Estimated by a model fitted to DFT

{"compound": "Pm-3m MgPd(110) on Pm-3m HoMg(110)", "method": "estimated r2SCAN+rVV10", "work of separation [J/m²]": 2.3}
{"compound": "Pmmn RuB2(001) on P63/mmc Ti2AlN(10-10)", "method": "estimated r2SCAN+rVV10", "work of separation [J/m²]": 3.48}
{"compound": "cubic MgAg(100)/cubic Li3Sb(111)", "method": "estimated r2SCAN+rVV10", "remark": "this method failed a lab check: work of separation", "work of separation [J/m²]": 1.05}
{"compound": "AlB2-type YSi2(10-11)/tetragonal TiH2(101)", "method": "estimated r2SCAN+rVV10", "work of separation [J/m²]": 1.67}
{"compound": "rock-salt TbTe(100)/orthorhombic Cu3Sn(021)", "method": "estimated r2SCAN+rVV10", "work of separation [J/m²]": 1.22}
{"compound": "Fd-3m TiW(100) [bcc (100)] on R-3m Y2C(10-14)", "method": "estimated r2SCAN+rVV10", "work of separation [J/m²]": 2.47}
{"compound": "I4/mmm NbPd3(001) on Fm-3m PtSn2(111)", "method": "estimated r2SCAN+rVV10", "work of separation [J/m²]": 2.55}
{"compound": "C40 TaGe2(10-11)/tetragonal MoO2(100)", "method": "estimated r2SCAN+rVV10", "work of separation [J/m²]": 1.43}
{"compound": "orthorhombic NiGe(001)/cubic Ir(111)", "method": "estimated r2SCAN+rVV10", "work of separation [J/m²]": 3.5}
{"compound": "tetragonal CoSn2(110)/cubic YB12(111)", "method": "estimated r2SCAN+rVV10", "work of separation [J/m²]": 2.9}
{"compound": "Fm-3m Rh2P(111) on Pnma MoGe2(001)", "method": "estimated r2SCAN+rVV10", "work of separation [J/m²]": 2.94}
{"compound": "C15 YRh2(110)/spinel MgSc2S4(110)", "method": "estimated r2SCAN+rVV10", "remark": "this method failed a lab check: work of separation", "work of separation [J/m²]": 2.2}
{"compound": "Pmmn Cu3Al(001) on P-62m CaAgP(10-10)", "method": "estimated r2SCAN+rVV10", "remark": "this method failed a lab check: work of separation", "work of separation [J/m²]": 2.14}
{"compound": "hexagonal YCu5(0001)/monoclinic MoO2(100)", "method": "estimated r2SCAN+rVV10", "work of separation [J/m²]": 2.15}
{"compound": "hexagonal WC(11-20)/tetragonal AcOCl(001)", "method": "estimated r2SCAN+rVV10", "remark": "this method failed a lab check: work of separation", "work of separation [J/m²]": 0.67}
{"compound": "chalcopyrite-type CuPN2(100)/rhombohedral Sr2NI(10-14)", "method": "estimated r2SCAN+rVV10", "work of separation [J/m²]": 2.27}
{"compound": "cubic BaMoO3(100)/chalcopyrite-type CuPN2(101)", "method": "estimated r2SCAN+rVV10", "remark": "this method failed a lab check: work of separation", "work of separation [J/m²]": 1.99}
{"compound": "Cmcm Pd3Te2(010) on Cmce Ga(001)", "method": "estimated r2SCAN+rVV10", "work of separation [J/m²]": 1.89}
{"compound": "cubic Nb3Sn(110)/fcc Rh(100)", "method": "estimated r2SCAN+rVV10", "work of separation [J/m²]": 5.58}
{"compound": "fcc Pt(111)/tetragonal La2O2Te(101)", "method": "estimated r2SCAN+rVV10", "remark": "this method failed a lab check: work of separation", "work of separation [J/m²]": 1.15}
{"compound": "orthorhombic Pt2Ge3(201)/hexagonal CdS(11-20)", "method": "estimated r2SCAN+rVV10", "remark": "this method failed a lab check: work of separation", "work of separation [J/m²]": 0.84}
{"compound": "ferroelectric orthorhombic HfO2(110)/rhombohedral RbHoO2(10-14)", "method": "estimated r2SCAN+rVV10", "work of separation [J/m²]": 1.78}
{"compound": "hexagonal LaZn5(0001)/α-V3S(110)", "method": "estimated r2SCAN+rVV10", "work of separation [J/m²]": 2.61}
{"compound": "rhombohedral Ga2O3(01-12)/trigonal La2O3(01-11)", "method": "estimated r2SCAN+rVV10", "work of separation [J/m²]": 1.85}